Machine-learning estimates, not calculations

{"compound": "BeSiN2(100) on a BaSiO3(001) substrate", "method": "surrogate r2SCAN+rVV10", "work of separation [J/m²]": 2.6}
{"compound": "InF3(10-14) on a Sr3BiN(110) substrate", "method": "surrogate r2SCAN+rVV10", "work of separation [J/m²]": 1.9}
{"compound": "BaCO3(100) on a Ca2Sn(100) substrate", "method": "surrogate r2SCAN+rVV10", "work of separation [J/m²]": 0.9}
{"compound": "Ti2GaN(10-10) on a HfSiO4(100) substrate", "method": "surrogate r2SCAN+rVV10", "remark": "this method failed a lab check: work of separation", "work of separation [J/m²]": 0.8}
{"compound": "Pt2Si(100) on a Sr2Nb5O9(001) substrate", "method": "surrogate r2SCAN+rVV10", "work of separation [J/m²]": 1.7}
{"compound": "Pnma BaSi2O5(100) on Pm-3m RbHgF3(100)", "method": "surrogate r2SCAN+rVV10", "work of separation [J/m²]": 1.1}
{"compound": "La(001)/spinel-type MgGa2O4(001) stack", "method": "surrogate r2SCAN+rVV10", "remark": "this method failed a lab check: a work of adhesion's change between two substrates", "work of separation [J/m²]": 1.5}
{"compound": "ScAuSn(100) on a RuS2(100) substrate", "method": "surrogate r2SCAN+rVV10", "work of separation [J/m²]": 1.2}